Estimates, from a fitted model

# ML-estimated incompressibility [gigapascals]; ML-estimated enthalpy of formation [eV/atom]; ML-estimated thermal conductivity [W/mK]
Zn₀.₇₁₇₈Cu₀.₀₂₂₂Mn₀.₁₈Ba₀.₀₈Al₁.₉₉O₄, 196, -3.10, 6.5
GdGe₀.₀₈₈B₀.₃₅₂Pd₃, 146, -0.80, 15.3
FeAs₄, 108, -0.18, 5.6
Ru₂SnLa₇, 42.6, -0.44, 0.70
BaPd₀.₅Pt₁.₅Sb₂, 86, -0.86, 15.1
Rh₅GeC₂, 235, -0.16, 11.0
Sn₂Ni₂NbZr, 135, -0.56, 6.0
Ho2Sn2S7, 71, -1.35, 0.93
Au₂SnZr, 128, -0.56, 21.3
Mo0.4I0.6, 18.9, -0.36, 1.17
Tl₀.₀₃₉₈TeAg₁.₉₅₀₂, 56, -0.11, 0.279
FeSiH₆O₆ (P4₂/n, no. 86), 69, -1.56, 2.28
YVMo3O13, 60, -2.35, 2.04
RbBa2MnH4O8, 38.0, -1.79, 1.40
RuFeZr (P6₃/mmc, no. 194), 187, -0.36, 12.6
CuBa₂O₄, 89, -2.09, 2.42
CdZnCuP₂O₈, 88, -2.06, 2.72
CaH4O3, 34.5, -1.68, 6.3
B₂Ni₂OY, 188, -1.20, 19.9
ZrN₂, 285, -1.27, 27.1
Er₇P₂Cl₁₂N (P-1, no. 2), 39.6, -2.35, 1.14
MnLiSb, 35.2, -0.43, 4.85
Sr₂C₃, 59, -0.17, 4.76
potassium calcium fluoride (Pm-3m, no. 221), 50, -3.73, 4.36